# Learned estimates of DFT results for materials that may not exist

When Cu10Al11SiO23(OH) (Pm) is calculated with ML-r2SCAN+U, the predicted band gap is 2.25 eV.
When Eu3Mn2AlTl3O9 (P-1) is calculated with ML-r2SCAN+U, the predicted band gap is 0.00 eV.
When Nb5C4 (I4/m) is calculated with ML-r2SCAN meta-GGA, the predicted band gap is 0.00 eV.
We ran ML-r2SCAN meta-GGA on KNa3MgZnGe2 (Amm2) and found that its predicted band gap is 0.07 eV.
We ran ML-r2SCAN+U on Ag2Ni2PtO6 (C2/m) and found that its predicted band gap is 0.00 eV.
We ran ML-r2SCAN meta-GGA on lithium aluminum molybdate (P-6) and found that its predicted band gap is 4.22 eV.
We ran ML-r2SCAN meta-GGA on Rh2GaZn3 (P4/mmm) and found that its predicted band gap is 0.00 eV.
When La2SbS (I-4m2) is calculated with ML-r2SCAN+rVV10, the predicted band gap is 0.00 eV.